Surrogate-model predictions for real and hypothetical materials:

β-NaFeO2-type MgSiN2(010)/Au(111) interface by ML-r²SCAN+rVV10 with HSE06 band edges => electron barrier 3.34 eV
K3RbNa2P2 [R3m] by ML-r²SCAN+rVV10 (remark: without LO-TO splitting) => highest zone-center phonon frequency 223 cm-1